Machine-learning estimates, not calculations

[ML-HSE06] ferroelectric orthorhombic HfO2, nitrogen substituting for oxygen next to a missing hafnium atom: binding energy of the neutral pair = 4.45 eV
[surrogate HSE06] InGaZnO4 (P2/m), hafnium substituting for gallium next to zinc replacing a gallium atom, an ordered alloy (remark: shallow levels aren't counted): ε(+1/0) referenced to the valence band edge = 0.27 eV
[surrogate r2SCAN] β-Ga2O3, W(Ga) diffusing via V(Ga) carrying total charge 0: migration enthalpy = 3.18 eV
[surrogate HSE06] rutile GeO2, Li atom at an interstitial site beside an O vacancy (remark: shallow levels aren't counted): energy of the +3/+1 transition above the valence band top = 2.01 eV
[estimated HSE06] 4H-SiC (P63mc), complex of Mo replacing a C atom and O substituting for C: fixed-charge binding energy (q = +3) = -0.44 eV
[estimated HSE06] tetragonal SrTiO3, Nb_Ti-Se_O complex (remark: shallow levels aren't counted): +8/+7 thermodynamic level (from VBM) = 0.35 eV
[estimated HSE06] rhombohedral LaAlO3, 1NN complex of one Mn atom in place of a host Al atom with a single Nb atom replacing Al: E_B (neutral) = 2.21 eV
[ML-predicted HSE06] zinc-blende GaAs, Mg on the Ga sublattice adjacent to K substituting for Ga (remark: shallow levels aren't counted): -2/-3 transition level relative to the CBM (downward) = 0.41 eV
[estimated HSE06] wurtzite GaN, B on Ga's site next to B on Ga's site: pair binding energy (B_Ga(0) + B_Ga(0) → B_Ga–B_Ga(0)) = -0.05 eV
[estimated HSE06] c-Si, extra Be atom between lattice sites next to the Si_i defect (remark: shallow levels aren't counted): +1/0 level, VBM-referenced = 0.54 eV
[surrogate r2SCAN] Si3N4 (P63/m), Pd migration by the interstitial mechanism, β-phase, charge +1: migration barrier = 0.28 eV
[ML-HSE06] diamond, nearest-neighbor pair of interstitial Li and Be on the C site: neutral complex dissociation energy = 6.39 eV